Surrogate-model predictions

## wurtzite GaN in P63mc, substitutional sodium on the gallium sublattice paired with oxygen at a nitrogen site
surrogate HSE06 results
fixed-charge binding energy (q = -1): 1.84 eV